* Sr2RhY3As4 (No. 2): ML-DFT (r2SCAN) interband ε2 (3 eV) 9
* Y8FeIr2 (No. 12): ML-DFT (r2SCAN) interband ε2 (3 eV) 12
* HfScN (C2/m): ML-DFT (r2SCAN) interband ε2 (3 eV) 8
* KCr2Se2 (No. 139): ML-DFT (r2SCAN) interband ε2 (3 eV) 3.2
* Na2YSbO (No. 123): ML-DFT (r2SCAN) interband ε2 (3 eV) 8
* Y3PtMn3 (No. 44): ML-DFT (r2SCAN) interband ε2 (3 eV) 10
* La3PtNi (No. 4): ML-DFT (r2SCAN) interband ε2 (3 eV) 11
* TaZn2Ga3Ru6 (Fmm2): ML-DFT (r2SCAN) interband ε2 (3 eV) 19
* AuZr2Se6 (No. 12): ML-r2SCAN+rVV10 interband ε2 (3 eV) 7.7
* Y3LiIn12 (P4/mmm): ML-DFT (r2SCAN) interband ε2 (3 eV) 9
* Y6As5Zn (No. 71): ML-DFT (r2SCAN) interband ε2 (3 eV) 10
* AlIn11GaCo11 (No. 123): ML-DFT (r2SCAN) interband ε2 (3 eV) 13